Estimates, from a fitted model

# ML-estimated modulus of elasticity [GPa]
La1.1Ho1.9TaO7: 200
Cs4Cl2O: 17
Nb8Cr2O23: 210
Ba3Mg2Hf2N6: 130
GaBAs: 140
I4/mmm Ti2Y: 79
Sc6AlSiN4: 260
BeMgGe2As4: 90
Pd4Se3: 90
Ti0.7Ta0.3C: 510
Si0.02Ce0.98: 31
Mg3Sb1.5Bi0.4655Pb0.0245Te0.01: 39
InPt2: 160
Ti0.48V0.52C: 480
ordered Zr0.5Ti0.5Rh3: 310